Estimates for ideal, clean interfaces

formula; functional; remark; result
cubic CuS2(100) covered by cubic Nb3Au(100); ML-estimated r2SCAN+rVV10; -; work of separation (WoS) 3.91 J/m²
tetragonal La2BiO2(101) covered by cubic LaS(100); ML-estimated r2SCAN+rVV10; -; work of separation (WoS) 1.17 J/m²
cubic Cu3TaTe4(100) covered by tetragonal Ba2PbO4(001); ML-estimated r2SCAN+rVV10; -; work of separation (WoS) 0.79 J/m²
orthorhombic CuSe2(001) covered by hexagonal Nb2GaC(0001); ML-estimated r2SCAN+rVV10; -; work of separation (WoS) 4.02 J/m²
orthorhombic HfSi(110) covered by cubic Cu(100); ML-estimated r2SCAN+rVV10; -; work of separation (WoS) 3.05 J/m²
P-62m Pd2Si(11-21) on Imma BaAg2(011); ML-estimated r2SCAN+rVV10; -; work of separation (WoS) 1.75 J/m²
Pm-3m YMg(111) on P-3m1 CaMg2Sb2(0001); ML-estimated r2SCAN+rVV10; this method failed a lab check: work of separation; work of separation (WoS) 1.62 J/m²
Al(111)–MgWO4(010) interface; ML-estimated r2SCAN+rVV10; this method failed a lab check: a work of adhesion's change between two substrates; interfacial cleavage energy 0.64 J/m²
Pm-3m HoMg(110) on Ia-3 Tm2O3(110); ML-estimated r2SCAN+rVV10; this method failed a lab check: work of separation; work of separation (WoS) 2.66 J/m²
trigonal CaMg2As2(0001) covered by tetragonal TiAl3(112); ML-estimated r2SCAN+rVV10; this method failed a lab check: work of separation; work of separation (WoS) 1.16 J/m²
Im-3m Ta(100) on P-62m TaN(10-10); ML-estimated r2SCAN+rVV10; -; work of separation (WoS) 4.48 J/m²
tetragonal WSi2(101) covered by tetragonal CuAl2(110); ML-estimated r2SCAN+rVV10; -; work of separation (WoS) 2.93 J/m²
Na(110)–B-terminated ScB2(11−21) interface; ML-estimated r2SCAN+rVV10; this method has passed no lab check, and failed one on pairs that react; interfacial cleavage energy 1.46 J/m²
rhombohedral RbHoSe2(0001) covered by cubic Ir(111); ML-estimated r2SCAN+rVV10; this method failed a lab check: work of separation; work of separation (WoS) 0.44 J/m²
Pnma Co2Si(101) on R-3 SbI3(01-12); ML-estimated r2SCAN+rVV10; this method failed a lab check: work of separation; work of separation (WoS) 1.59 J/m²
Cu(001)–LiF(110) interface; ML-estimated r2SCAN+rVV10; this method failed a lab check: a work of adhesion's change between two substrates; interfacial cleavage energy 0.56 J/m²
tetragonal TaRu(110) covered by cubic PrMg(111); ML-estimated r2SCAN+rVV10; -; work of separation (WoS) 2.9 J/m²
Fm-3m Au(100) on Pnma SrSnO3(010); ML-estimated r2SCAN+rVV10; this method failed a lab check: work of separation; work of separation (WoS) 1.15 J/m²
cubic SrO(100) covered by cubic TmIn3(100); ML-estimated r2SCAN+rVV10; this method failed a lab check: work of separation; work of separation (WoS) 0.82 J/m²
hexagonal WSe2(0001) covered by tetragonal Na2HgO2(001); ML-estimated r2SCAN+rVV10; -; work of separation (WoS) 0.29 J/m²
cubic Pt(111) covered by cubic SrPd2(100); ML-estimated r2SCAN+rVV10; -; work of separation (WoS) 2.99 J/m²
rhombohedral Al2O3(01-12) covered by cubic Pt(110); ML-estimated r2SCAN+rVV10; this method failed a lab check: work of separation; work of separation (WoS) 1.52 J/m²
SnSe(111) (Cmcm) covered by hexagonal VB2(10-12); ML-estimated r2SCAN+rVV10; this method failed a lab check: work of separation; work of separation (WoS) 2.36 J/m²
rhombohedral RbHoSe2(0001) covered by hexagonal Nb2GaC(0001); ML-estimated r2SCAN+rVV10; this method failed a lab check: work of separation; work of separation (WoS) 0.41 J/m²